orthorhombic F14Li6SeTe (Cmc21) by ML-r²SCAN → effective mass of electrons 6.6 mₑ
tetragonal AgF5ORb2Ti (I4mm) by ML-r²SCAN → effective mass of electrons 11.1 mₑ
rhombohedral As4Pb9S15 (R3m) by ML-r²SCAN → effective mass of electrons 0.95 mₑ
CaPb3O6 (P1) by ML-r²SCAN+U → effective mass of electrons 1.06 mₑ
monoclinic Ag2F7K (C2/c) by ML-r²SCAN → effective mass of electrons 4.3 mₑ
monoclinic dibarium trisilicate (P21/c) by ML-r²SCAN → effective mass of electrons 0.48 mₑ
cubic Bi2Mn2O7 (Fd-3m) by ML-r²SCAN+U → effective mass of electrons 0.94 mₑ
NbV6Te3Mo7O21 (P3) by ML-r²SCAN+U → effective mass of electrons 8.0 mₑ
monoclinic ClFHg2P (C2/m) by ML-r²SCAN+rVV10 → effective mass of electrons 0.34 mₑ
triclinic KMgNaO8W2 (P-1) by ML-r²SCAN → effective mass of electrons 8.2 mₑ
Cs3GaBi2 (Ibam) by ML-r²SCAN+rVV10 → effective mass of electrons 0.156 mₑ
triclinic CuFO3V (P-1) by ML-r²SCAN → effective mass of electrons 4.7 mₑ
tetragonal BrF (I41/amd) by ML-r²SCAN+rVV10 → effective mass of electrons 0.96 mₑ
monoclinic Ag2AsF12O4S2Sb (P21/c) by ML-r²SCAN → effective mass of electrons 6.4 mₑ
rhombohedral IrK2Nd2O10U (R-3c) by ML-r²SCAN → effective mass of electrons 8.3 mₑ
rhombohedral Pb2S6TlU (R3) by ML-r²SCAN+rVV10 → effective mass of electrons 11.3 mₑ
tetragonal Cu2LiPd3S4Ta (I-4) by ML-r²SCAN+rVV10, without spin-orbit coupling, over all directions → effective mass of electrons 0.64 mₑ
CP7 (P21/c) by ML-r²SCAN → effective mass of electrons 0.83 mₑ
monoclinic CoKSe4Sn (Pm) by ML-r²SCAN+rVV10 → effective mass of electrons 0.83 mₑ
monoclinic HfO4V (P2/c) by ML-r²SCAN+rVV10 → effective mass of electrons 3.7 mₑ
monoclinic C10H10N4O3 (C2) by ML-r²SCAN+rVV10 → effective mass of electrons 6.8 mₑ
tetragonal Ag4Cs2I2O7Ta2 (P4/mmm) by ML-r²SCAN+rVV10 → effective mass of electrons 0.45 mₑ
triclinic B10H20O4 (P-1) by ML-r²SCAN+rVV10 → effective mass of electrons 3.0 mₑ
trigonal F6GeHg3Se2 (P-3m1) by ML-r²SCAN+rVV10 → effective mass of electrons 0.57 mₑ
triclinic C24H28B2N4Ni (P-1) by ML-r²SCAN+rVV10 → effective mass of electrons 9.4 mₑ
monoclinic strontium tellurate (P21/m) by ML-r²SCAN → effective mass of electrons 0.56 mₑ
monoclinic Cl6LiTl3 (P21/c) by ML-r²SCAN+rVV10 → effective mass of electrons 1.57 mₑ
tetragonal BaLiNaSe4Sn (I-4) by ML-r²SCAN+rVV10 → effective mass of electrons 0.51 mₑ
triclinic H16N2O5Si12 (P-1) by ML-r²SCAN+rVV10 → effective mass of electrons 3.1 mₑ
cryolite-type sodium hexafluorogallate by ML-r²SCAN → effective mass of electrons 0.58 mₑ
monoclinic Br2Cl4K2Tc (C2/m) by ML-r²SCAN+rVV10 → effective mass of electrons 4.1 mₑ
tetragonal F8KPaRb2 (I-4m2) by ML-r²SCAN → effective mass of electrons 48 mₑ